According to ML-r2SCAN+rVV10, a-Si0.77Ca0.23O1.222N0.365 (remark: a learned potential made the glass) has an elastic modulus of 93 GPa. According to ML-r2SCAN+rVV10, a-Ge47Te22S31 (remark: a learned potential made the glass) has an elastic modulus of 30 GPa. At the ML-r2SCAN+rVV10 level, amorphous Ge18Ag5La50Se27 (remark: a learned potential made the glass) shows an elastic modulus of 48 GPa. According to ML-r2SCAN+rVV10, a-Sb35Te50Se15 (remark: a learned potential made the glass) has an elastic modulus of 20 GPa. According to ML-r2SCAN+rVV10, amorphous Si19In12Te69 (remark: a learned potential made the glass) has an elastic modulus of 19 GPa. According to ML-r2SCAN+rVV10, a-Si0.61Sr0.39O0.613N0.664 (remark: a learned potential made the glass) has an elastic modulus of 97 GPa. According to ML-r2SCAN+rVV10, a-Ge24Sb42Se34 (remark: a learned potential made the glass) has an elastic modulus of 30 GPa. According to ML-r2SCAN+rVV10, a-Hf0.82Zr0.1La0.08O0.94N0.68 (remark: a learned potential made the glass) has an elastic modulus of 152 GPa. According to ML-r2SCAN+rVV10, amorphous 82.4TiO2·17.6P2O5 (remark: a learned potential made the glass) has an elastic modulus of 85 GPa. At the ML-r2SCAN level, Co73Si8B19 amorphous alloy (remark: a learned potential made the glass; the modulus is about 15% above a fully relaxed glass's) shows an elastic modulus of 183 GPa. At the ML-r2SCAN+rVV10 level, amorphous Al81Ge19 oxide (remark: a learned potential made the glass) shows an elastic modulus of 148 GPa. According to ML-r2SCAN+rVV10, a-Si62C10N13H15 (density 2.416 g/cm³) (remark: a learned potential made the glass) has an elastic modulus of 132 GPa. According to ML-r2SCAN, amorphous Ti48P52 (remark: a learned potential made the glass; the modulus is about 15% above a fully relaxed glass's) has an elastic modulus of 139 GPa. According to ML-r2SCAN+rVV10, amorphous In50As38B12 oxide (remark: a learned potential made the glass) has an elastic modulus of 81 GPa. According to ML-r2SCAN, Co62W18Zr11Al9 amorphous alloy (remark: a learned potential made the glass; the modulus is about 15% above a fully relaxed glass's) has an elastic modulus of 156 GPa. According to ML-r2SCAN+rVV10, amorphous 40.8Sc2O3·43.7TiO2·15.5SiO2 (remark: a learned potential made the glass) has an elastic modulus of 124 GPa. According to ML-r2SCAN+rVV10, amorphous Ti78Hf14Ta8 oxide (remark: a learned potential made the glass) has an elastic modulus of 125 GPa. At the ML-r2SCAN+rVV10 level, a-Si46P20H34 (density 1.761 g/cm³) (remark: a learned potential made the glass) shows an elastic modulus of 43 GPa. At the ML-r2SCAN+rVV10 level, amorphous Sb71Na20Ga5Si4 oxide (remark: a learned potential made the glass) shows an elastic modulus of 71 GPa. At the ML-r2SCAN level, Ni50Mg29Nb15Zr6 amorphous alloy (remark: a learned potential made the glass; the modulus is about 15% above a fully relaxed glass's) shows an elastic modulus of 91 GPa. According to ML-r2SCAN+rVV10, amorphous In39Sn32Al29 oxide (remark: a learned potential made the glass) has an elastic modulus of 125 GPa. At the ML-r2SCAN+rVV10 level, amorphous Ge19As18S26Se37 (remark: a learned potential made the glass) shows an elastic modulus of 15 GPa. At the ML-r2SCAN+rVV10 level, amorphous 86.2SiO2·11.3BaO·2.6B2O3 (remark: a learned potential made the glass) shows an elastic modulus of 56 GPa. At the ML-r2SCAN+rVV10 level, Hf89Zr4Sb7 amorphous alloy (remark: a learned potential made the glass) shows an elastic modulus of 92 GPa. According to ML-r2SCAN, amorphous Au53Ni19P28 (remark: a learned potential made the glass; the modulus is about 15% above a fully relaxed glass's) has an elastic modulus of 67 GPa. According to ML-r2SCAN+rVV10, amorphous 37Bi2O3·45.2PbO·17.8ZnO (remark: a learned potential made the glass) has an elastic modulus of 34 GPa. According to ML-r2SCAN+rVV10, amorphous Si91Al9 oxynitride with 55% N (remark: a learned potential made the glass) has an elastic modulus of 178 GPa. At the ML-r2SCAN+rVV10 level, amorphous 57TiO2·43PbO (remark: a learned potential made the glass) shows an elastic modulus of 59 GPa. At the ML-r2SCAN+rVV10 level, amorphous Sb63Zr37 oxide (remark: a learned potential made the glass) shows an elastic modulus of 94 GPa. According to ML-r2SCAN+rVV10, amorphous Si75Hf14Ti11 oxide (remark: a learned potential made the glass) has an elastic modulus of 68 GPa. At the ML-r2SCAN+rVV10 level, amorphous Si56Ni22Y22 oxide (remark: a learned potential made the glass) shows an elastic modulus of 83 GPa. According to ML-r2SCAN+rVV10, a-Ge42Sb24S34 (remark: a learned potential made the glass) has an elastic modulus of 39 GPa.